Values estimated by a neural network for possibly hypothetical materials (not calculations).

Calculations on Na2NbSbO6 (Cc) with ML-DFT (r2SCAN) yield a predicted band gap of 3.23 eV.
Calculations on NiAu4Al5 (P-3m1, no. 164) with ML-DFT (r2SCAN) yield a predicted band gap of 0.00 eV.
Calculations on EuAl2Cd2Sb4 (P-62c) with ML-r2SCAN+rVV10 yield a predicted band gap of 0.00 eV.
Calculations on MgSc3SnBi (Cmcm) with ML-DFT (r2SCAN) yield a predicted band gap of 0.00 eV.
Calculations on Zr3MnB3Rh2 (P-42m) with ML-DFT (r2SCAN) yield a predicted band gap of 0.00 eV.
With ML-DFT (r2SCAN), we obtain for Li5RuO4 (C2/m, no. 12) a predicted band gap of 0.86 eV.
Calculations on Tc6GaSiC2 (Fm-3m, no. 225) with ML-DFT (r2SCAN) yield a predicted band gap of 0.00 eV.
Calculations on YZn4Si6As6Ir3 (P21/m) with ML-DFT (r2SCAN) yield a predicted band gap of 0.10 eV.
With ML-r2SCAN+U, we obtain for Li4BiMnO6 (C2) a predicted band gap of 0.95 eV.
Calculations on Re2Pt4N (Imm2, no. 44) with ML-DFT (r2SCAN) yield a predicted band gap of 0.00 eV.
Calculations on Sr2YBiO6 (Pn-3, no. 201) with ML-DFT (r2SCAN) yield a predicted band gap of 2.85 eV.
With ML-DFT (r2SCAN), we obtain for Sr6Ca6AlSi11 (Cmcm) a predicted band gap of 0.00 eV.